## YTi7Mn2Ag2 [P-42m]
ML-DFT-r2SCAN results
plasma frequency: 2.03 eV